Estimates for ideal, clean interfaces

Compound, Method, Remark, Result
cubic HoTl(111)/monoclinic ZnSiO₃(100) interface, estimated r2SCAN+rVV10, this method failed a lab check: work of separation, work of interfacial separation 2.9 J/m^2
tetragonal MnGa(001)/tetragonal Hf₂Si(211) interface, estimated r2SCAN+rVV10, -, work of interfacial separation 3.75 J/m^2
cubic La(110)/cubic CaS(100) interface, estimated r2SCAN+rVV10, this method failed a lab check: work of separation, work of interfacial separation 0.96 J/m^2
Rh(111) on MoB(112) (α-MoB structure), estimated r2SCAN+rVV10, "this method has passed no lab check, and failed one on pairs that react", work of separation (WoS) 4.74 J/m^2
orthorhombic CsS(010)/orthorhombic Ag₂SiO₃(010) interface, estimated r2SCAN+rVV10, -, work of interfacial separation 0.99 J/m^2
tetragonal Mo₂B(001)/tetragonal NbGa₃(001) interface, estimated r2SCAN+rVV10, -, work of interfacial separation 4.98 J/m^2
cubic HoS(100)/orthorhombic Sb₂S₃(101) interface, estimated r2SCAN+rVV10, this method failed a lab check: work of separation, work of interfacial separation 1.19 J/m^2
Pnma Nb2C(100) on I-42d AgInSe2(101), estimated r2SCAN+rVV10, this method failed a lab check: work of separation, work of interfacial separation 2.43 J/m^2
cubic Cu(110)/trigonal Ti₆O(0001) interface, estimated r2SCAN+rVV10, -, work of interfacial separation 4.1 J/m^2
I41/a ZrGeO4(001) on R-3m CuCrO2(11-20), estimated r2SCAN+rVV10, -, work of interfacial separation 1.06 J/m^2
orthorhombic Mo₂C(101)/hexagonal TiB₂(101̄2) interface, estimated r2SCAN+rVV10, -, work of interfacial separation 4.72 J/m^2
Cmc21 Si2N2O(100) on R-3c Al2O3(0001), estimated r2SCAN+rVV10, -, work of interfacial separation 1.2 J/m^2
Pt₃Sn(111) coating on M′-fergusonite-type YTaO₄(010), estimated r2SCAN+rVV10, this method failed a lab check: a work of adhesion's change between two substrates, work of separation (WoS) 0.66 J/m^2
Al(111) coating on ZrO₂(001) (baddeleyite type), estimated r2SCAN+rVV10, this method failed a lab check: a work of adhesion's change between two substrates, work of separation (WoS) 1.28 J/m^2
cubic Cu(100)/tetragonal LuVO₄(110) interface, estimated r2SCAN+rVV10, this method failed a lab check: work of separation, work of interfacial separation 0.86 J/m^2
orthorhombic Gd₃NbO₇(010)/cubic SrTe(100) interface, estimated r2SCAN+rVV10, -, work of interfacial separation 0.53 J/m^2
cubic Au(110)/cubic CoSi₂(111) interface, estimated r2SCAN+rVV10, -, work of interfacial separation 2.41 J/m^2
hexagonal Sc₅Ge₃(101̄0)/orthorhombic CsPbBr₃(010) interface, estimated r2SCAN+rVV10, this method failed a lab check: work of separation, work of interfacial separation 1.39 J/m^2
P213 PtAl(110) on Pm-3m NiAl(110), estimated r2SCAN+rVV10, -, work of interfacial separation 3.42 J/m^2
cubic Li(111)/orthorhombic BaZnF₄(010) interface, estimated r2SCAN+rVV10, this method failed a lab check: work of separation, work of interfacial separation 0.82 J/m^2
hexagonal CuS(0001)/hexagonal Zr₅Al₃C(101̄1) interface, estimated r2SCAN+rVV10, -, work of interfacial separation 3.65 J/m^2
hexagonal VB₂(101̄1)/cubic Rh(110) interface, estimated r2SCAN+rVV10, -, work of interfacial separation 4.44 J/m^2
P4/nmm PrSF(001) on F-43m TiNiSn(100), estimated r2SCAN+rVV10, -, work of interfacial separation 1.88 J/m^2
rhombohedral B₁₃C₂(011̄2)/orthorhombic Bi₂GeO₅(110) interface, estimated r2SCAN+rVV10, this method failed a lab check: work of separation, work of interfacial separation 1.92 J/m^2